Values estimated by a neural network for real and hypothetical materials (not first-principles results)

Li3Y6Zn4Co9 (Imm2) | ML-r2SCAN | CIE L*: 79
Ni5Zn2Mn (I4/mmm) | ML-r2SCAN | CIE L*: 83
Ce6Ni2Si (Cmcm) | ML-r2SCAN | CIE L*: 81
BeSc2Hf3N6 (C2/m) | ML-r2SCAN | CIE L*: 45
Ba2IrPd3Tl4 (P-4m2) | ML-r2SCAN | CIE L*: 79
Sc2CuAu3 (P4mm) | ML-r2SCAN | CIE L*: 76
Au2SnLu (Pmmn) | ML-r²SCAN+rVV10 | CIE L*: 84
ordered Al1.5In0.5Ni (P4/mmm) | ML-r2SCAN | CIE L*: 82
Mg9InPt9Au2 (I422) | ML-r2SCAN | CIE L*: 83
CaY5Al3 (P6_3/mcm) | ML-r2SCAN | CIE L*: 76
BaMg2SiAgAu (P6/mmm) | ML-r2SCAN | CIE L*: 76
Ba2Pt4TeIn3 (P-4m2) | ML-r2SCAN | CIE L*: 80
YPtSn2 (Immm) | ML-r2SCAN | CIE L*: 77
YbLiSn (Imm2) | ML-r2SCAN | CIE L*: 75
Zn2AgAs4 (R-3m) | ML-r2SCAN | CIE L*: 70
Ti6MnP2 (P-62m) | ML-r2SCAN | CIE L*: 79
Ni7GaIn2 (I4/mmm) | ML-r2SCAN | CIE L*: 83
Ag2GaAl4 (R-3m) | ML-r2SCAN | CIE L*: 92
Pr2PtCu3Ga4 (P-4m2) | ML-r2SCAN | CIE L*: 79
IrPt3B2 (C2/m) | ML-r2SCAN | CIE L*: 77
LaAu2GeAl (P4/nmm) | ML-r2SCAN | CIE L*: 77
La2Pt4InGa3 (P-4m2) | ML-r2SCAN | CIE L*: 77
HfTi2Co2Mo (P-1) | ML-r2SCAN | CIE L*: 80
Mg10Zn5Ag9 (P6_3/mmc) | ML-r2SCAN | CIE L*: 91